Learned estimates of DFT results for real and hypothetical materials

Calculations on the (111) Au2Pd4Hf surface (P1) with ML-DFT-r2SCAN yield a work function of 4.66 eV.

Calculations on CuYOSe (P4/nmm) with ML-DFT-r2SCAN (remark: without LO-TO splitting) yield a highest Γ-point phonon frequency of 521 cm-1.

With ML-r²SCAN+rVV10 with HSE06 band edges, we obtain for a film of orthorhombic ScGe(010) on tetragonal MgGeAs2(110), coincidence cell 2 (remark: this method failed a lab check) an n-type Schottky barrier of 0.78 eV.

Calculations on the Pd(111)/PtTe2 monolayer junction with ML-r²SCAN+rVV10 with HSE06 band edges (remark: this method failed a lab check) yield an n-type Schottky barrier of 1.03 eV.

Calculations on ordered MgTe0.5Se0.5 (R3m) with ML-r²SCAN and r²SCAN+rVV10 yield an optical dielectric constant of 4.67.

Calculations on the (110) surface of Na3SbS3 (C2/m) (from the bulk band edges) with ML-DFT-HSE06 yield an ionisation energy of 4.97 eV.

With ML-r²SCAN+rVV10, we obtain for a bilayer of GeTe3 (remark: this method failed a lab check) an interfacial work of separation of 0.383 J m⁻².

With ML-r²SCAN+rVV10, we obtain for the CoAl(110)–anti-CdI2-structured Ta2C(0001) interface (remark: this method failed a lab check) an ideal work of separation (W_sep) of 5.01 J m⁻².

Calculations on As on Te's site in RuTe2 (Pa-3) (in the growth that favours it most) with ML-r²SCAN with HSE06 band edges (remark: further charges may be stable) yield a defect formation enthalpy with the Fermi energy at midgap of 1.10 eV.

Calculations on crystalline Zr3HfN4/Al2O3 with ML-DFT-r2SCAN (remark: a learned potential made the glass; this method failed a lab check) yield an effective workfunction Φ_eff of 4.02 eV.

With ML-r²SCAN with HSE06's shift, we obtain for amorphous Al79Pb21 oxide (remark: a learned potential made the glass; this method failed a lab check) an estimated Tauc gap of 4.06 eV.

With ML-DFT-r2SCAN, we obtain for neutral V_{Cu} in MnCu2Te2 (P-3m1) (Cu-rich limit) an E_f of -0.42 eV.

With ML-r²SCAN+rVV10 with HSE06 band edges, we obtain for the Ir(001)–rock salt-structured BaO(110) interface an n-type Schottky barrier of 1.04 eV.

Calculations on amorphous Mo80Zr20 oxide with ML-r²SCAN with HSE06's shift (remark: a learned potential made the glass; this method failed a lab check) yield an estimated Tauc gap of 3.99 eV.

With ML-DFT-r2SCAN, we obtain for Sr2YCu3O7 (Pmmm) a K0 of 137 GPa.

Calculations on H_{i} in Bi2GeS4 (R-3m) with an ML model of the study of a defect (r²SCAN+rVV10, against HSE06's band edges) (remark: further charges may be stable) yield an energy of formation of the defect with the Fermi energy at the gap centre, in the growth limit that favours it of 0.70 eV.

Calculations on Zn15SrTeS15 (Pmn21) with ML-r²SCAN and r²SCAN+rVV10 yield a low-frequency dielectric constant of 9.1.

Calculations on Ni3Cu6In4La (P4/mmm) with ML-DFT-r2SCAN yield a K0 of 114 GPa.

Calculations on neutral V_{Ca} in CuPdCa2 (Fm-3m) (Ca-rich limit) with ML-DFT-r2SCAN yield an E_f of 1.70 eV.

Calculations on the (110) GaMgN surface (P4/nmm) with ML-DFT-r2SCAN yield a work function of 3.83 eV.

With ML-DFT-r2SCAN, we obtain for the (13-1) GaIn2Cs3Sb12 surface (C2) an E_surf of 0.23 J m⁻².

Calculations on IrHfSr2O6 (I4/m) with ML-DFT-HSE06 yield an estimated electronic band gap of 0.32 eV.

Calculations on the (11-20) Pt2Ca3 surface (R-3) with ML-DFT-r2SCAN yield an E_surf of 0.79 J m⁻².

With ML-DFT-HSE06, we obtain for V_{Ba} in Al2BaSiS6 (P1) (remark: further charges may be stable) an acceptor ionization energy (0/-1) of 0.87 eV.